# A fitted model's guesses for real and hypothetical materials (not calculations)

amorphous C74B20W6 by ML-r²SCAN (remark: a learned potential made the glass) → density 5.70 g/cm³
amorphous Ta78Mo12Co10 oxide by ML-r2SCAN+rVV10 (remark: a learned potential made the glass) → density 7.03 g/cm³
amorphous Te–Bi–Al–O (17.9 at.% Te, 10.6 at.% Bi, 8 at.% Al and 63.6 at.% O) by ML-r2SCAN+rVV10 (remark: a learned potential made the glass) → density 6.08 g/cm³
amorphous La–Si–Nb–O (15.7 at.% La, 12.2 at.% Si, 7 at.% Nb and 65.2 at.% O) by ML-r2SCAN+rVV10 (remark: a learned potential made the glass) → density 4.86 g/cm³
amorphous Sn47B31In22 oxide by ML-r2SCAN+rVV10 (remark: a learned potential made the glass) → density 5.65 g/cm³
amorphous Zn–In–Ga–O (16 at.% Zn, 13.4 at.% In, 13.8 at.% Ga and 56.8 at.% O) by ML-r2SCAN+rVV10 (remark: a learned potential made the glass) → density 5.91 g/cm³
amorphous Mg–Sc–O (35.3 at.% Mg, 11.8 at.% Sc and 52.9 at.% O) by ML-r2SCAN+rVV10 (remark: a learned potential made the glass) → density 3.20 g/cm³
amorphous Sn–In–Zn–O (19.9 at.% Sn, 10.1 at.% In, 7.5 at.% Zn and 62.5 at.% O) by ML-r2SCAN+rVV10 (remark: a learned potential made the glass) → density 6.56 g/cm³
amorphous Zr57Ge43 oxide by ML-r2SCAN+rVV10 (remark: a learned potential made the glass) → density 4.93 g/cm³
amorphous Hf–Zn–Al–O (23.4 at.% Hf, 8.9 at.% Zn, 4.8 at.% Al and 62.9 at.% O) by ML-r2SCAN+rVV10 (remark: a learned potential made the glass) → density 8.15 g/cm³
amorphous Si32Co29Hf20B19 oxide by ML-r2SCAN+rVV10 (remark: a learned potential made the glass) → density 4.49 g/cm³
amorphous NbGeS (atomic ratio Nb:Ge:S = 7:7:86) by ML-r2SCAN+rVV10 (remark: a learned potential made the glass) → density 2.39 g/cm³
amorphous Ti–Ta–Zn–O (18.5 at.% Ti, 8.6 at.% Ta, 7.2 at.% Zn and 65.7 at.% O) by ML-r2SCAN+rVV10 (remark: a learned potential made the glass) → density 5.52 g/cm³
amorphous Hf–Al–Si–O (18.5 at.% Hf, 13.9 at.% Al, 3.2 at.% Si and 64.3 at.% O) by ML-r2SCAN+rVV10 (remark: a learned potential made the glass) → density 6.81 g/cm³
amorphous CoYFeSi (atomic ratio Co:Y:Fe:Si = 52:22:20:6) by ML-r²SCAN (remark: a learned potential made the glass) → density 6.78 g/cm³
amorphous SiAsSb (atomic ratio Si:As:Sb = 41:36:23) by ML-r2SCAN+rVV10 (remark: a learned potential made the glass) → density 4.44 g/cm³